Estimates, from a fitted model

For each compound: ML-estimated room-temperature thermal conductivity [W/m·K]; ML-estimated average atomic volume [Å³]; ML-estimated enthalpy of formation [eV/atom]; ML-estimated Youngs modulus [GPa]
LiCrAg₂Te₂Se: 0.47 23.7 -0.46 38
Ni₂C: 27 9.23 0.07 190
Gd3Sc5O12 (Ia-3d): 4.8 12.80 -3.89 210
La₃NdSb₅: 6.7 30.4 -1.23 80
Tl₃Te₂I₉Cl₈: 0.38 36.5 -0.50 15
FeP₃: 18 13.95 -0.41 300
Lu₄Ge₃O₁₂: 5.2 13.30 -3.04 150
cubic NbN₁.₀₂P₀.₀₄ (Fm3̄m): 47 10.59 -1.14 380